Estimated by a model fitted to DFT

surrogate r2SCAN+rVV10 run on Pm-3m RuAl(111) on P6/mmm LaCu2(0001) finished: work of separation = 4.77 J/m^2
surrogate r2SCAN+rVV10 run on Cs2O(0001) (R-3m) deposited on Ca3BN3(110) (P4/mmm) finished: work of separation = 0.25 J/m^2